Surrogate-model predictions

Compound; Symmetry; System; Theory; Remark; Result
α-quartz silicon(IV) oxide; P3_221; complex of copper at an interstitial site and sodium at an interstitial site; ML-estimated HSE; shallow levels aren't counted; transition level above valence band (0/-2) 7.69 eV
β-Si3N4; P63/m; vacancy of Si next to interstitial K; ML-predicted HSE; shallow levels aren't counted; transition level above valence band (+1/0) 0.05 eV
alpha-aluminum(III) oxide; R-3c; complex of arsenic substituting for aluminum and niobium substituting for aluminum; ML-estimated HSE; shallow levels aren't counted; transition level above valence band (0/-1) 5.63 eV
monoclinic ZrO2; P21/c; Na on Zr's site next to interstitial O; estimated HSE; shallow levels aren't counted; transition level above valence band (0/-1) 1.21 eV
beta-Ga2O3; C2/m; Fe on Ga's site next to interstitial Ni; estimated HSE; shallow levels aren't counted; transition level above valence band (0/-1) 3.76 eV
Si2N2O; Cmc21; Hf on Si's site next to interstitial Co; ML-HSE; shallow levels aren't counted; transition level above valence band (-1/-3) 6.52 eV
3C-carborundum; F-43m; complex of a carbon antisite on the silicon site and platinum substituting for silicon; estimated HSE; shallow levels aren't counted; transition level above valence band (0/-1) 1.21 eV
α-beryllium monoxide; -; complex of phosphorus substituting for oxygen and carbon at an interstitial site; surrogate HSE; shallow levels aren't counted; transition level above valence band (0/-1) 5.43 eV
diamond cubic elemental silicon; Fd-3m; complex of the vacancy and beryllium at an interstitial site; estimated HSE; shallow levels aren't counted; transition level above valence band (+1/0) 0.35 eV
orthorhombic hafnium(IV) oxide; Pca2_1; complex of lanthanum substituting for hafnium and tungsten substituting for hafnium; surrogate HSE; shallow levels aren't counted; transition level above valence band (+2/+1) 0.45 eV
zincite (zinc monoxide); -; complex of titanium substituting for zinc and lithium at an interstitial site; estimated HSE; shallow levels aren't counted; transition level above valence band (+2/+1) 2.33 eV
wurtzite GaN; P63mc; Hf on Ga's site next to interstitial Ga; ML-HSE; shallow levels aren't counted; transition level above valence band (+4/+2) 1.52 eV
cubic scandium sesquioxide; Ia-3; complex of the scandium vacancy and chlorine at an interstitial site; estimated HSE; shallow levels aren't counted; transition level above valence band (-3/-4) 5.13 eV
monoclinic indium gallium zinc oxide; P2/m; complex of phosphorus substituting for zinc and the zinc vacancy, modeled as an ordered alloy; surrogate HSE; shallow levels aren't counted; transition level above valence band (+2/+1) 0.39 eV
rutile titanium(IV) oxide; P4_2/mnm; complex of indium substituting for titanium and fluorine at an interstitial site; ML-HSE; shallow levels aren't counted; transition level above valence band (-1/-2) 0.78 eV
monoclinic hafnium zirconate; Pc; complex of gallium substituting for zirconium and zinc substituting for zirconium, modeled as an ordered alloy; estimated HSE; shallow levels aren't counted; transition level above valence band (-1/-3) 1.51 eV
zinc-blende gallium monoarsenide; F-43m; complex of chlorine substituting for arsenic and rhenium substituting for gallium; ML-estimated HSE; shallow levels aren't counted; transition level above valence band (+1/0) 0.98 eV
tetragonal strontium titanium trioxide; -; complex of barium substituting for titanium and lanthanum substituting for titanium; ML-predicted HSE; shallow levels aren't counted; transition level above valence band (+1/-1) 0.65 eV
C; Fd-3m; Sn on C's site next to interstitial Mn; ML-HSE; shallow levels aren't counted; transition level above valence band (+1/0) 3.89 eV
B1 magnesium monoxide; -; complex of carbon substituting for magnesium and hydrogen at an interstitial site; ML-HSE; shallow levels aren't counted; transition level above valence band (-1/-2) 5.84 eV
cubic calcium difluoride; -; complex of titanium substituting for calcium and the fluorine vacancy; ML-predicted HSE; shallow levels aren't counted; transition level above valence band (0/-1) 8.56 eV
wurtzite aluminium nitride; -; complex of arsenic substituting for nitrogen and iron substituting for aluminum; estimated HSE; shallow levels aren't counted; transition level above valence band (+1/0) 1.86 eV
bixbyite diindium trioxide; -; complex of cadmium substituting for indium and magnesium substituting for indium; ML-HSE; shallow levels aren't counted; transition level above valence band (+1/0) 0.56 eV
h-BN; P63/mmc; C on N's site next to Si on B's site; estimated HSE; shallow levels aren't counted; transition level above valence band (+1/0) 0.7 eV